# Estimates from a network trained on simulations for materials that may not exist

ML-DFT-r2SCAN gives Ca3CoTe4O12 (C2/m) a formation energy from the elements of -1.85 eV atom⁻¹.
ML-HSE06 + SOC gives the AlₓGa₁₋ₓAs (x = 0.875)/ZnₓCd₁₋ₓS (x = 0.625) heterojunction on a (110) GaAs substrate (remark: this method failed a lab check) a VBM of Al₀.₈₇₅Ga₀.₁₂₅As relative to Zn₀.₆₂₅Cd₀.₃₇₅S of 1.16 eV.
ML-r2SCAN+rVV10 on a learned potential's paths gives Sn migration by the vacancy mechanism in CuSnSb2 (I-42d) (path: the easiest) an Em of 0.94 eV.
ML-DFT-r2SCAN predicts that Ba2GdPaO6 (Fm-3m) has a formation energy from the elements of -3.57 eV atom⁻¹.
ML-r2SCAN+U gives P/Cu site exchange in CuP₂O₆ (No. 13) (charge: 0) a site-exchange energy for two neighboring atoms of 4.66 eV.
ML-DFT-r2SCAN gives Rh₃Ag₃Ni₅ScCa₁₂ (No. 115) an estimated energy gap of 0.00 eV.
an ML model of a learned potential predicts that amorphous Si22Ga7S59Se12 has a mass density ρm of 2.16 g/cm³.
ML-DFT-r2SCAN gives amorphous Si60Y28La7Sc5 oxide (remark: a learned potential made the glass) an estimated energy gap including band tails of 4.60 eV.
ML-HSE06 + SOC gives the AlP₁₋ₓSbₓ (x = 0.5)/In₀.₆₈₇₅Ga₀.₃₁₂₅As₀.₅P₀.₅ heterojunction on a (001) GaAs₀.₆₈₇₅Sb₀.₃₁₂₅ substrate (remark: this method failed a lab check) a VBM of AlP₀.₅Sb₀.₅ relative to In₀.₆₈₇₅Ga₀.₃₁₂₅As₀.₅P₀.₅ of 0.07 eV.
ML-DFT-r2SCAN gives Be₂Cu₂GeO₅ (No. 12) (remark: without LO-TO splitting) a maximum zone-center phonon frequency (no LO-TO splitting) of 886 cm^-1.
ML-r2SCAN with HSE06 band edges gives an In-site vacancy (V(In)) in ordered In₀.₅Al₁.₅O₃ (No. 60) (in the growth limit that most favours this defect) (remark: further charges may be stable) a defect formation energy at mid-gap of 3.70 eV.
ML-DFT-r2SCAN gives a neutral S-site vacancy (V(S)) in Tm₅GeS₅ (No. 12) (in the sulfur-rich limit) an E_f of 5.02 eV.